Machine-learning estimates, not calculations

In2O3 (indium sesquioxide) in Ia-3, Ge_i migration, bixbyite, neutral charge state
functional: estimated HSE06 hybrid DFT
migration barrier: 1.09 eV

Pt (platinum), vacancy-mediated F diffusion on the Pt sublattice
functional: estimated r2SCAN meta-GGA
migration barrier: 0.67 eV

HfO2 (hafnium dioxide) in P21/c, Pd_i migration, monoclinic, 1+ charge state
functional: estimated r2SCAN meta-GGA
migration barrier: 2.84 eV

Al2O3 (aluminium oxide) in R-3c, He_i migration, corundum, 2+ charge state
functional: surrogate r2SCAN meta-GGA
migration barrier: 2.75 eV

Ga2O3 (gallia) in C2/m, Mo_i migration, β-phase, 3+ charge state
functional: ML-r2SCAN meta-GGA
migration barrier: 1.35 eV

LiTaO3 in R3c, vanadium migration by the interstitial mechanism, rhombohedral, charge +2
functional: ML-estimated HSE06 hybrid DFT
migration barrier: 2.16 eV

TiSi2 in Fddd, W migration by the vacancy mechanism, C54, on Si's site, paired with a vacancy of Si
functional: ML-r2SCAN meta-GGA
migration barrier: 1.78 eV

ZrSiO4 (zirconium orthosilicate) in I41/amd, vacancy-mediated Cl diffusion on the O sublattice, zircon-type, 3+ charge state
functional: ML-HSE06 hybrid DFT
migration barrier: 2.75 eV

MgO (magnesia), vacancy-mediated As diffusion on the O sublattice, 3+ charge state
functional: ML-predicted r2SCAN meta-GGA
migration barrier: 2.76 eV

GaP (gallium(III) phosphide), As_i migration, 1+ charge state
functional: estimated r2SCAN meta-GGA
migration barrier: 0.61 eV

AlAs (aluminium arsenide), W_i migration, 3+ charge state
functional: ML-r2SCAN meta-GGA
migration barrier: 1.74 eV

WSe2 (tungsten(IV) selenide) in P63/mmc, Mo_i migration, bulk 2H, 1+ charge state
functional: ML-r2SCAN meta-GGA
migration barrier: 1.48 eV